Estimates, from a fitted model

# ML-estimated highest phonon frequency [cm^-1]; ML-estimated modulus of elasticity [GPa]; ML-estimated melting temperature [K]; ML-estimated Debye θ [K]; ML-estimated ΔH_f [eV/atom]
NdGa₃As₄O₁₂ is 860 78 1126 337 -2.02
CsPrO₂ (#14) is 450 82 1764 257 -2.83
Ba₃Nb₂CdO₉ is 810 169 1984 385 -2.99
Hg₀.₄₅Cd₀.₅₅Se is 190 42.7 1204 162 -0.49
Se4ZnP2 is 430 32.1 709 180 -0.31
CoAgPS₄ is 580 47.3 1000 246 -0.41
Cs₇SbH₂Se₄ is 960 15.9 771 110 -0.98
B0.03Te0.97 is 280 34.8 618 142 0.01
LaTiSi is 330 100 1858 306 -0.66
Hg₃N₂ (mercury(II) nitride) is 550 49.6 765 140 0.44
OBr is 720 14.8 270 139 -0.07
Li6NiO8 is 750 130 989 628 -1.54
SrSnSe₂O₆ is 790 67 1305 306 -1.73
HgBi₂Se₄ is 180 41.9 926 149 -0.30
K₁₄Co₄Te₁₃ (#14) is 230 18.1 931 146 -0.90
Si0.64Ge0.36 is 480 146 1452 498 -0.05
MnGeTe₃ is 290 39.2 912 177 -0.30
Mn₂CdP₂H₂S₉ is 1200 39.5 932 251 -0.57
V₄CrSe₈ is 330 93 1411 284 -0.86
CuN is 880 74 909 313 0.50
KBeOCl is 1000 50.0 1149 355 -2.47
Na3Bi2Cl9 is 270 20.5 657 174 -1.46
YSb₂CdF₁₅ is 700 44.5 742 264 -2.78
TmMgTi₄ is 300 103 1430 329 -0.05
Si₃PN₅ is 1100 361 1829 974 -0.98
TaP₄ is 500 188 1492 426 -0.47
SiC0.995O0.005 is 880 439 2845 1108 -0.37
N2NaRh is 690 202 1326 492 -0.08
Al₆ZnH₄C₄ is 1500 174 1355 675 -0.24
KNaO is 310 51 1044 369 -1.36
Mo₀.₃Ta₀.₇O₂ is 790 236 2010 447 -2.73
Fe₂Os₂O₇ is 710 246 1691 477 -1.34